Output of a DFT surrogate for known or invented materials (not first-principles results):

crystal & symmetry & functional & predicted bandgap [eV] \\
\hline
V$_{4}$AlRh$_{3}$Y$_{2}$ & I-43m & ML-DFT (r2SCAN) & 0.00 \\